Output of a DFT surrogate for materials that may not exist (not simulated directly):

Cd4KP3 (I4/mmm, No. 139); ML-DFT-r2SCAN; low-frequency dielectric constant 28.2
NiCaBaF6 (P-31c, No. 163); ML-r2SCAN+U and HSE06; low-frequency dielectric constant 7.2
FeCa2O3Cl (P4/nmm, No. 129); ML-r2SCAN+U and HSE06; low-frequency dielectric constant 17.9
PrYLa2S6 (P2_1/c, No. 14); ML-DFT-r2SCAN; low-frequency dielectric constant 21.0
ZnSr2TeO6 (C2/m, No. 12); ML-DFT-HSE06; low-frequency dielectric constant 17.1
Pd4Ti3Sb4 (I-42m, No. 121); ML-DFT-r2SCAN; low-frequency dielectric constant 23.9
Ba3Ge4O6 (P-1); ML-DFT-r2SCAN; low-frequency dielectric constant 16.3
MnFe2S4 (I-4); ML-r2SCAN and r2SCAN+rVV10; low-frequency dielectric constant 10.5
Cr4In12Te9Se12S3 (R3); ML-r2SCAN and PBEsol+U; low-frequency dielectric constant 14.1
HfGaAgO4 (P-1, No. 2); ML-DFT-r2SCAN; low-frequency dielectric constant 13.3
ZnK6Se4 (Pm, No. 6); ML-DFT-r2SCAN; low-frequency dielectric constant 7.4
Mn6HUTe8 (P-4m2); ML-r2SCAN and r2SCAN+rVV10; low-frequency dielectric constant 10.6
MoSc2SiO8 (I-4, No. 82); ML-DFT-r2SCAN; low-frequency dielectric constant 22.6
FePbO4·H2O (C2/c, No. 15); ML-r2SCAN+U and HSE06; low-frequency dielectric constant 13.3
NbTi6FeO16 (C2/m, No. 12); ML-r2SCAN+U, with PBEsol+U's ε∞; low-frequency dielectric constant 147
Fe4CsO5 (P2_13, No. 198); ML-r2SCANh; low-frequency dielectric constant 11.9
HgC4N2H4Cl2 (C2/m, No. 12); ML-r2SCAN and r2SCAN+rVV10; low-frequency dielectric constant 6.16
CdSi2HgAs4P (P-1, No. 2); ML-DFT-r2SCAN; low-frequency dielectric constant 14.8
Ga2LuB3H2O10 (C2, No. 5); ML-DFT-r2SCAN; low-frequency dielectric constant 10.0
Nb2CaO6 (Pbam, No. 55); ML-r2SCANh; low-frequency dielectric constant 50.1
Nb7Ag3O19 (P6_3/m, No. 176); ML-r2SCAN and r2SCAN+rVV10; low-frequency dielectric constant 82
GaBiPtPb3O8 (R3m); ML-DFT-r2SCAN; low-frequency dielectric constant 44.1
InFeO3 (Pnma); ML-r2SCAN+U and HSE06; low-frequency dielectric constant 29.0
SnInCdPS3 (R3m, No. 160); ML-r2SCAN and r2SCAN+rVV10; low-frequency dielectric constant 11.9